Surrogate-model predictions for known or invented materials

Q: What does ML-PBE0 give for Cl on O's site in MgO (Fm-3m) (remark: further charges may be stable)?
A: The (0/-) CTL above the VBM is 7.18 eV.

Task: estimate the ML-r²SCAN with HSE06 band edges result for a manganese dopant on an aluminum site in Al2 O3 (Pbcn) (remark: further charges may be stable).
Answer: (0/-) CTL above the VBM 4.11 eV

Task: estimate the ML-r²SCAN with HSE06 band edges result for a lithium dopant on a mercury site in Cu1 Ga1 Hg2 S4 (I-4) (remark: further charges may be stable).
Answer: (0/-) CTL above the VBM 0.02 eV

Q: What does ML-HSE06 give for S vacancy in MgZnS2 (P-4m2) (remark: further charges may be stable)?
A: The (0/-) CTL above the VBM is 3.60 eV.

Q: What does ML-HSE06 give for a fluorine dopant on a selenium site in Cs1 Se3 Sn1 (P-1) (remark: further charges may be stable)?
A: The (0/-) CTL above the VBM is 1.37 eV.

Task: estimate the ML-HSE06 result for a missing sulfur atom in Cd3 Mg2 S4 Te1 (P1) (remark: further charges may be stable).
Answer: (0/-) CTL above the VBM 2.33 eV

Q: What does ML-HSE06 give for Ge on Se's site in Ag2MgGeSe4 (I-4) (remark: further charges may be stable)?
A: The (0/-) CTL above the VBM is 1.24 eV.

Q: What does ML-HSE06 give for N on Al's site in HfAl6VIn2N11 (P-4m2) (remark: further charges may be stable)?
A: The (0/-) CTL above the VBM is 2.22 eV.

Q: What does ML-r²SCAN with HSE06 band edges give for interstitial F in CaZnTeF (P4/nmm) (remark: further charges may be stable)?
A: The (0/-) CTL above the VBM is 0.12 eV.

Q: What does ML-HSE06 give for a carbon dopant on an oxygen site in B1 O2 Se1 Y1 (Cmc2₁) (remark: further charges may be stable)?
A: The (0/-) CTL above the VBM is 1.16 eV.

Q: What does ML-r²SCAN+rVV10 with HSE06 band edges give for N on Se's site in YScSe3 (C2/m) (remark: further charges may be stable)?
A: The (0/-) CTL above the VBM is 0.01 eV.

Task: estimate the ML-HSE06 result for an oxygen dopant on an antimony site in Ba3 La2 Sb4 (P2₁/c) (remark: further charges may be stable).
Answer: (0/-) CTL above the VBM 0.85 eV

Task: estimate the ML-r²SCAN with HSE06 band edges result for Mg on Al's site in Al3Ga2As2P3 (P-3m1) (remark: further charges may be stable).
Answer: (0/-) CTL above the VBM 0.11 eV

Task: estimate the ML-DD-RSH-CAM result for an iron dopant on a hafnium site in Hf3 O3 P2 (Cm) (remark: further charges may be stable).
Answer: (0/-) CTL above the VBM 0.04 eV

Q: What does ML-HSE06 give for a fluorine dopant on a sulfur site in Ca1 Cu1 S1 Sc1 Te2 (Cmcm) (remark: further charges may be stable)?
A: The (0/-) CTL above the VBM is 1.14 eV.

Q: What does ML-r²SCAN+rVV10 with HSE06 band edges give for a magnesium dopant on a zirconium site in S2 Zr1 (P-3m1) (remark: further charges may be stable)?
A: The (0/-) CTL above the VBM is 0.21 eV.

Q: What does ML-HSE06 give for a beryllium dopant on a boron site in B1 Cl2 O3 Rb1 Zn2 (R32) (remark: further charges may be stable)?
A: The (0/-) CTL above the VBM is 1.24 eV.

Task: estimate the ML-r²SCAN with HSE06 band edges result for a missing silver atom in Ag1 In2 P1 S2 (I-4m2) (remark: further charges may be stable).
Answer: (0/-) CTL above the VBM 0.08 eV

Q: What does ML-DD-RSH-CAM give for a missing oxygen atom in Ba2 C6 Cd1 N6 O6 (R-3) (remark: further charges may be stable)?
A: The (0/-) CTL above the VBM is 6.18 eV.

Q: What does ML-r²SCAN+rVV10 with HSE06 band edges give for a tellurium-on-cadmium antisite defect in Cd1 Te2 Zn1 (R3m) (remark: further charges may be stable)?
A: The (0/-) CTL above the VBM is 1.23 eV.

Task: estimate the ML-HSE06 result for a nitrogen dopant on an oxygen site in Ba3 O8 P2 (R-3m) (remark: further charges may be stable).
Answer: (0/-) CTL above the VBM 2.80 eV

Task: estimate the ML-r²SCAN with HSE06 band edges result for a strontium-on-fluorine antisite defect in F6 La1 Na1 Sr1 (P3) (remark: further charges may be stable).
Answer: (0/-) CTL above the VBM 8.08 eV

Task: estimate the ML-r²SCAN+rVV10 with HSE06 band edges result for a missing indium atom in In1 Na1 Se2 (I4₁/amd) (remark: further charges may be stable).
Answer: (0/-) CTL above the VBM 0.61 eV

Q: What does ML-DD-RSH-CAM give for a chlorine dopant on a selenium site in Ag1 In2 P1 Se2 (I-4m2) (remark: further charges may be stable)?
A: The (0/-) CTL above the VBM is 1.33 eV.

Q: What does ML-HSE06 give for a lithium dopant on a calcium site in At1 Bi5 Ca8 (I-4) (remark: further charges may be stable)?
A: The (0/-) CTL above the VBM is 0.01 eV.

Task: estimate the ML-HSE06 result for a nickel dopant on an aluminum site in Al2 Te4 Zn1 (I-4) (remark: further charges may be stable).
Answer: (0/-) CTL above the VBM 0.42 eV

Task: estimate the ML-r²SCAN with HSE06 band edges result for Pb on Bi's site in Bi3(TeO6)(BO3) (P63) (remark: further charges may be stable).
Answer: (0/-) CTL above the VBM 1.05 eV

Task: estimate the ML-HSE06 result for a nitrogen dopant on an oxygen site in Ca1 O8 Zn7 (Cm) (remark: further charges may be stable).
Answer: (0/-) CTL above the VBM 1.51 eV

Q: What does ML-r²SCAN with HSE06 band edges give for a missing titanium atom in Ni2 Sb1 Sc1 Ti2 (I-42d) (remark: further charges may be stable)?
A: The (0/-) CTL above the VBM is 0.29 eV.

Q: What does ML-DD-RSH-CAM give for Li on Zn's site in ZnB2C2 (Cmce) (remark: further charges may be stable)?
A: The (0/-) CTL above the VBM is 0.09 eV.

Task: estimate the ML-r²SCAN+rVV10 with HSE06 band edges result for a carbon dopant on a tellurium site in Bi2 S1 Te2 (R-3m) (remark: further charges may be stable).
Answer: (0/-) CTL above the VBM 0.19 eV

Task: estimate the ML-HSE06 result for a silicon dopant on a vanadium site in O7 Sr2 V2 (C2/m) (remark: further charges may be stable).
Answer: (0/-) CTL above the VBM 1.48 eV